# ML estimates for possibly hypothetical materials (not calculations)

[ML-r2SCAN] Mn4Co4AgAu7 [No. 12]: bulk resistivity at room temperature = 11.3 μΩ cm